An isolated Sr impurity in ω-molybdenum was studied in ML-DFT (r2SCAN), where its solution energy referenced to the solute's elemental chemical potential equals 4.95 eV. Within ML-DFT (r2SCAN), an isolated Sn impurity in wolfram (#223) is found to have a solution energy referenced to the solute's elemental chemical potential of 1.64 eV. Within ML-DFT (r2SCAN), an isolated Bi impurity in metallic rhodium is found to have a solution energy referenced to the solute's elemental chemical potential of 0.99 eV. Within ML-DFT (r2SCAN), an isolated P impurity in copper is found to have a solution energy referenced to the solute's elemental chemical potential of 0.19 eV. An isolated Mo impurity in hafnium metal (#194) was studied in ML-DFT (r2SCAN), where its solution energy referenced to the solute's elemental chemical potential equals 1.16 eV. Within ML-DFT (r2SCAN), a dilute Zn solute in Sn (I41/amd) is found to have a solution energy referenced to the solute's elemental chemical potential of 0.35 eV. An isolated Si impurity in elemental bismuth (#166) was studied in ML-r2SCAN+rVV10, where its solution energy referenced to the solute's elemental chemical potential equals 1.23 eV. Within ML-DFT (r2SCAN), an isolated Zr impurity in lanthanum metal (#194) is found to have a solution energy referenced to the solute's elemental chemical potential of 0.65 eV. An isolated Pd impurity in body-centered cubic elemental gallium (#229) was studied in ML-DFT (r2SCAN), where its solution energy referenced to the solute's elemental chemical potential equals -1.04 eV. An isolated In impurity in beta-calcium metal was studied in ML-DFT (r2SCAN), where its solution energy referenced to the solute's elemental chemical potential equals -0.72 eV. A dilute Hf solute in Al (Fm-3m) was studied in ML-DFT (r2SCAN), where its solution energy referenced to the solute's elemental chemical potential equals -1.09 eV.